Estimates, from a fitted model

ML-estimated formation enthalpy [eV/atom]:
Al4CSe3O7, -2.23
SnBi2H2Se5, -0.27
Zr2Ni3, -0.49
Ti2Co3Si (P6_3/mmc, hexagonal), -0.58
Mo0.8Pt1.2, -0.29
Rh3C2 (Pnma, orthorhombic), 0.03
BiCd2, 0.01
NbAl0.99Cu1.01, -0.32